compound; symmetry; theory; remark; result
non-crystalline Ge-Nb-Si-O (cation ratio Ge:Nb:Si = 43:29:28); -; ML-r2SCAN+rVV10; a learned potential made the glass; formation energy per atom -2.39 eV/atom
KCd2Sb2 (potassium cadmium antimonide); P4/nmm; ML-r2SCAN+rVV10; -; predicted bandgap energy 0.00 eV
non-crystalline S-Ga-As (19 at.% Ga and 5 at.% As, balance S); -; ML-r2SCAN+rVV10; a learned potential made the glass; formation energy per atom -0.25 eV/atom
BiSbY; P4/nmm; ML-DFT-r2SCAN; -; predicted bandgap energy 0.00 eV